According to ML-r2SCAN, DyAsP2S6 (space group P2_1, monoclinic) has a birefringence of 0.298.
At the ML-r2SCAN level, TiMn3Fe12 (space group P4/mmm, tetragonal) shows a cohesive energy of 4.34 eV/atom.
According to ML-r2SCAN, CaIn2Co8PIr9 (space group P3m1) has a Poisson ratio of 0.311.
At the ML-r2SCAN+rVV10 shifted to the HSE06 gap level, K4PoO4 (space group P-1, triclinic) shows a direct absorption at 589 nm of 0.0 per μm.
According to ML-r2SCAN+rVV10, ZnVInTe3 (space group Pnma) has a formation energy with spin-orbit coupling of -0.41 eV/atom.
According to ML-r2SCAN, CaSc8V8C12Br8 (space group P-3m1, trigonal) has a cohesive energy of 5.78 eV/atom.
At the ML-r2SCAN+rVV10 level, Rb2SnBr5F (space group I4mm) shows a distance to the next valence band of 0.011 eV.
At the ML-r2SCAN level, a neutral Cr vacancy in Cr3C (space group P6322) (Cr-rich) shows a change of net moment of 2.14 μB.